Rough figures, taken from calculations and perturbed at random

wurtzite AlN, complex of magnesium on the aluminum site and a H_i interstitial by approximate HSE06 → E_B (neutral) 4.53 eV
bixbyite In2O3, Si_In-Zr_In pair by approximate HSE06 → Fermi-level-dependent binding energy at the host's own trapped hole's level 0.04 eV
wurtzite ZnO, O vacancy in the first coordination shell of Li substituting for Zn by approximate HSE06 (remark: Li_Zn probably holds its hole too weakly here) → binding energy (positive if they attract) (Fermi level at the conduction band's bottom) 0.15 eV
alpha-quartz SiO2, interstitial hydrogen beside fluorine replacing an oxygen atom by approximate HSE06 (remark: the host may rearrange around F_O(0)) → binding energy (positive if they attract) (between neutral defects) 4.28 eV
4H-SiC, B_C-P_C complex by approximate HSE06 → binding energy (positive if they attract) (B_C(-1) + P_C(+1) → B_C–P_C(0)) 0.43 eV
rutile (TiO2), Nb-on-Ti substitution and substitutional F on the O site on neighbouring sites by approximate HSE06 (remark: sensitive to the host's soft mode) → binding energy at E_F = mid-gap 0.01 eV
alpha-quartz GeO2, Hf on Ge's site next to a vacancy of O by approximate HSE06 → energy lowering upon pairing, Hf_Ge(0) + v_O(+2) → Hf_Ge–v_O(+2) 1.11 eV
bulk 2H-MoS2, complex of N substituting for S and the S monovacancy at nearest-neighbour separation by approximate HSE06 → binding energy at E_F = mid-gap 0.75 eV